# Machine-learning estimates for materials that may not exist

[ML-r2SCAN+rVV10] Cs5AuCl4 [I4/m]: cohesive energy = 3.19 eV/atom
[ML-r²SCAN] CaBa2Ag2 [Cmcm]: permittivity at 633 nm (ε1) = -4.2
[ML-r²SCAN] BaPd2GaAl4 [R-3m]: reflectance (550 nm) = 49.6 %
[ML-r²SCAN] Zr2V12Sn4W15 [I4/mmm]: resistivity times mean free path along best axis = 13.2 ×10⁻¹⁶ Ω m²
[ML-r²SCAN] TaInCo2Sb2 [Pm]: elastic constant (C33) = 255 GPa
[ML-r2SCAN+U shifted to the HSE06 gap] Mg4NiMn3O8 [P4/m]: onset of direct absorption at 10 per μm = 4.27 eV
[ML-r2SCAN shifted to the HSE06 gap] Cs2Pb3F8 [C2/m]: predicted onset above band gap = 0.260 eV
[ML-r²SCAN] LiLa2ReO6 [P-1]: predicted least direct gap slope with log volume = 0.59 eV
[ML-r²SCAN] Hf3Zr3TaOs2 [I4mm]: elastic constant (C33) = 215 GPa
[ML-r²SCAN] Hf3PtN [Cmcm]: longitudinal sound speed = 4.69 km/s
[ML-r²SCAN] YMg14Zr [P-6m2]: volume = 23.3 Å³ per atom
[ML-r²SCAN] Pt7Cu3 [C2/m]: reflectance (450 nm) = 65.9 %
[ML-r²SCAN] BaIrAl3 [Pm-3m]: universal anisotropy index = 1.17
[ML-r2SCAN+rVV10 with HSE06 band edges] TiN(100)/SrCu2O2(100) stack (remark: this method failed a lab check): hole barrier = 2.27 eV
[ML-r²SCAN] amorphous Fe41Hf44Ta9Mo6 (remark: a learned potential made the glass): mean coordination = 12.4
[ML-r2SCAN+U shifted to the HSE06 gap] CaSb2CrO6 [R3]: predicted onset above band gap = 0.213 eV